Estimated by a model fitted to DFT

- β-Ga2O3, Re occupying one Ga site next to the Cl-on-O substitution: ML-estimated HSE06 binding energy of the neutral pair 0.04 eV